Compound & Space group & Method & Predicted band gap [eV] \\
\hline
Zr2Au6Al & C2/m & ML-r2SCAN meta-GGA & 0.00 \\